Rough figures, taken from calculations and perturbed at random

[approximate HSE06] monoclinic HfO2, Y occupying one Hf site and a single Si atom replacing Hf on neighbouring sites (remark: the host may rearrange around Si_Hf–Y_Hf(+1)): +1/0 thermodynamic level (from VBM) = 0.05 eV